Estimates, from a fitted model

# ML-estimated band gap [eV]
BiClLaO4Sb = 2.21
As3O9Ru = 2.33
AsSnCsS4 (P21) = 2.32
CuF6Ge = 4.23
Cr0.03Al0.97TaO4 = 4.72
As2Rb2Se6Sn = 1.47
In0.1Ga0.9P = 2.24
BiRbSSe = 1.11
KO3Se (P321) = 4.67
GeS0.6O0.4 = 1.85
In2S0.94Te2.06 = 1.30
BiFe3O12Pb3 = 1.67
Ca0.2V2Zn2.8O8 = 2.92
AgYBr4O12 = 3.42
Ga2.94Al0.06LuSe6 = 2.28
MgMnNd2O6 = 2.39
Al0.85Ga0.15As0.6Sb0.4 = 1.59
Ba1.4Sr0.6Nb2O7 = 3.56
CsGe2P3 = 1.34
AlGa3GeRb2Te5 = 1.34
K4As21I = 1.45
La2B2Sb4As2O19 = 4.18
Bi0.9Dy0.1VO4 = 2.66
Al0.5ZnIn1.5Se4 = 2.18
Ga1.85Cu0.06Se2.94 = 2.03
FeNaO8Te2 = 2.39
SrAg1.8Cu0.2GeS4 = 1.91
olivine-type Mg2Se4Si = 3.04
La0.96Fe0.8Co0.2O3 = 1.83
FeKO8W2 = 2.50
Fe2N3S5ScTa2 = 0.94
Ba3B1.79Sb0.21S6 (P21/c) = 2.98